| Formula | Symmetry | Theory | CBM effective mass [m_e] |
|---|---|---|---|
| Ba2Al(OH)7 | C2/c | ML-DFT (r2SCAN) | 0.5 |